crystal, symmetry, case, theory, remark, result
La3Ga3Al2SnO14, No. 150, -, ML-r2SCAN, -, electronic permittivity 3.64
Gd4Y5Ho4Ag5, No. 140, -, ML-r2SCAN, -, formation energy -0.13 eV/atom
Li9NbTeO9, No. 2, -, ML-r2SCAN+rVV10, -, shear modulus 53 GPa
Sb2Ge3S6, No. 160, -, ML-r2SCAN+rVV10, -, bulk modulus 30.6 GPa
La4In2S3, No. 164, -, ML-r2SCAN, -, predicted band gap 0.00 eV
amorphous SiO2–HfO2 dielectric stack incorporating a layer of Ho–Tc–O with cation fractions of 75% Ho and 25% Tc, -, -, ML-r2SCAN, a learned potential made the glass; this method failed a lab check; the HfO2 is largely crystalline, threshold shift -0.303 V
CaBiCuS3, No. 11, -, ML-r2SCAN+rVV10, -, hole mass 1.63 m_e
LaGd4ErW4O21, No. 2, -, ML-HSE06, -, electronic permittivity 4.26
BaHfN2(001) covered by tetraindium triselenide (010), -, -, ML-r2SCAN+rVV10 with HSE06 band edges, -, valence offset (film less substrate) -0.03 eV
BS (boron monosulfide), No. 166, hydrogen interstitial defect, "an ML model of the study of a defect (r2SCAN+rVV10, against HSE06's band edges)", further charges may be stable, "defect's formation energy in mid-gap, under the growth that favours it 2.92 eV"
amorphous Si56Y44 oxynitride with 32% N, -, -, an ML model of a learned potential, -, density 3.94 g/cm³
Li8B5N10I, No. 38, -, ML-r2SCAN, -, predicted band gap 2.80 eV